Learned estimates of DFT results for materials that may not exist (not calculations)

ML-DFT-r2SCAN gives largely disordered TaZr/a-Al₂O₃, with 2 interfacial O atoms per nm² (remark: a learned potential made the glass; this method failed a lab check) an eWF of 3.7 eV.